Neural-network predictions for known or invented materials (not first-principles results):

Calculations on rhombohedral ordered Sr₀.₇₅Ca₀.₂₅Ir₂ (space group R3m, rhombohedral) with ML-r²SCAN yield a plasma frequency of 3.41 eV.